Estimates for ideal, clean interfaces

[estimated r2SCAN+rVV10] marcasite-type CuSe2(001)/hexagonal ZnO(10-10) (remark: this method failed a lab check: work of separation): work of separation W_sep = 0.77 J m-2
[estimated r2SCAN+rVV10] Mo(110) bonded to LaGaO3(100) (orthorhombic perovskite type) (remark: this method failed a lab check: a work of adhesion's change between two substrates): work of separation W_sep = 2.49 J m-2
[estimated r2SCAN+rVV10] cubic LuPd(110)/TiSi2(111) (Fddd): work of separation W_sep = 2.8 J m-2
[estimated r2SCAN+rVV10] P63/mmc Mo2GaC(0001) on Fm-3m KF(100) (remark: this method failed a lab check: work of separation): work of separation W_sep = 0.5 J m-2
[estimated r2SCAN+rVV10] cubic TaIr3(100)/rock-salt ThSe(100): work of separation W_sep = 3.26 J m-2
[estimated r2SCAN+rVV10] cubic LaS(100)/tetragonal FePt(001): work of separation W_sep = 1.79 J m-2
[estimated r2SCAN+rVV10] AuCu3-type TmIn3(110)/tetragonal Mo3B2(100): work of separation W_sep = 3.17 J m-2
[estimated r2SCAN+rVV10] I-42d CuPN2(101) on F-43m GaAs(110): work of separation W_sep = 1.16 J m-2
[estimated r2SCAN+rVV10] CuPd(110) bonded to PdSi(011) (MnP type) (remark: this method has passed no lab check, and failed one on pairs that react): work of separation W_sep = 3.19 J m-2
[estimated r2SCAN+rVV10] TaN(10-10) (P-6m2)/C15 PrMg2(100): work of separation W_sep = 2.38 J m-2
[estimated r2SCAN+rVV10] cubic NiAl(111)/cubic Cs2TeBr6(111) (remark: this method failed a lab check: work of separation): work of separation W_sep = 0.87 J m-2
[estimated r2SCAN+rVV10] Fm-3m Co2FeAl(110) on P-6m2 WC(10-11): work of separation W_sep = 4.18 J m-2
[estimated r2SCAN+rVV10] cubic ScB12(111)/hexagonal BN(0001) (remark: this method failed a lab check: work of separation): work of separation W_sep = 0.41 J m-2
[estimated r2SCAN+rVV10] body-centered tetragonal In(110)/D0a TaNi3(100): work of separation W_sep = 2.65 J m-2
[estimated r2SCAN+rVV10] P21/m HfS3(001) on P-3m1 CaMg2As2(0001): work of separation W_sep = 0.54 J m-2
[estimated r2SCAN+rVV10] P-6m2 LiPd(0001) on I-42d AgInSe2(110) (remark: this method failed a lab check: work of separation): work of separation W_sep = 1.62 J m-2